Machine-learning estimates, not calculations

With ML-estimated r2SCAN+rVV10, we obtain for P6₂22 tantalum digermanide (0001) on top of P6₃/mmc SrCuAs(112̄0) (remark: this method failed a lab check: work of separation) a work of separation W_sep of 1.77 J/m².